Predictions of a model fitted to DFT for real and hypothetical materials (not simulated directly):

Co3PaNa8O10 (P21/c, no. 14) was studied in ML-r2SCAN+U shifted to the HSE06 gap, where its coefficient of direct absorption for 589 nm light equals 0.0 per μm. UHg2Na3S6 (C2/m, no. 12) was studied in ML-r2SCAN shifted to the HSE06 gap, where its coefficient of direct absorption for 589 nm light equals 0.0 per μm. B18H10Cl2N2O4 (P21/c, no. 14) was studied in ML-r2SCAN+rVV10 shifted to the HSE06 gap, where its coefficient of direct absorption for 589 nm light equals 0.0 per μm. Within ML-r2SCAN+rVV10 shifted to the HSE06 gap, PuNpCl5 (P21/m, no. 11) is found to have a coefficient of direct absorption for 589 nm light of 6.1 per μm. Within ML-r2SCAN+rVV10 shifted to the HSE06 gap, Zr2Ca3Si7S7O14 (P1, no. 1) is found to have a coefficient of direct absorption for 589 nm light of 0.0 per μm. ZrAg2OsI8 (R-3) was studied in ML-r2SCAN+rVV10 shifted to the HSE06 gap, where its coefficient of direct absorption for 589 nm light equals 3.2 per μm. Within ML-r2SCAN shifted to the HSE06 gap, Sc2Te2O7 (C2/c, no. 15) is found to have a coefficient of direct absorption for 589 nm light of 0.0 per μm. Rb2KLuCl6 (Fm-3m) was studied in ML-r2SCAN+rVV10 shifted to the HSE06 gap, where its coefficient of direct absorption for 589 nm light equals 0.0 per μm. Within ML-r2SCAN shifted to the HSE06 gap, InTbRb2Si4O12 (C2/c, no. 15) is found to have a coefficient of direct absorption for 589 nm light of 0.0 per μm. Within ML-r2SCAN shifted to the HSE06 gap, OsRbTl2O4 (Pc, no. 7) is found to have a coefficient of direct absorption for 589 nm light of 2.7 per μm. HfLa2N2Se2 (I4/mmm, no. 139) was studied in ML-r2SCAN shifted to the HSE06 gap, where its coefficient of direct absorption for 589 nm light equals 3.0 per μm. BiAgTe5Se (R-3, no. 148) was studied in ML-r2SCAN shifted to the HSE06 gap, where its coefficient of direct absorption for 589 nm light equals 78.4 per μm.